Estimated by a model fitted to DFT

With ML-predicted r2SCAN+rVV10, we obtain for a monoclinic Pt5Se4 (001)/face-centered cubic Pd (100) junction a work of separation of 2.3 J/m². With ML-predicted r2SCAN+rVV10, we obtain for a tetragonal Nb5Si3 (110)/tetragonal AgInSe2 (110) junction (remark: this method failed a lab check: work of separation) a work of separation of 2.6 J/m². With ML-predicted r2SCAN+rVV10, we obtain for a CrB-type TaB (010)/rhombohedral MgPSe3 (0001) junction (remark: this method failed a lab check: work of separation) a work of separation of 3 J/m². Calculations on a trigonal Co2AlSi2 (11-20)/rhombohedral RbLaSe2 (10-14) junction with ML-predicted r2SCAN+rVV10 (remark: this method failed a lab check: work of separation) yield a work of separation of 0.8 J/m². Calculations on R-3m RbLaSe2(0001) on R-3m Bi4Te3(10-14) with ML-predicted r2SCAN+rVV10 yield a work of separation of 0.3 J/m². With ML-predicted r2SCAN+rVV10, we obtain for an orthorhombic V3B4 (001)/hexagonal Zr3Al3C5 (0001) junction a work of separation of 3.8 J/m². Calculations on a body-centered cubic K (111)/cubic Ir (100) junction with ML-predicted r2SCAN+rVV10 yield a work of separation of 1.7 J/m². Calculations on a cubic ScS (100)/orthorhombic ZrGe2 (001) junction with ML-predicted r2SCAN+rVV10 yield a work of separation of 1.6 J/m².